Formula, Symmetry, Theory, Estimated bandgap [eV]
Ba2GeNNi2, Immm, ML-r2SCAN+rVV10, 0.0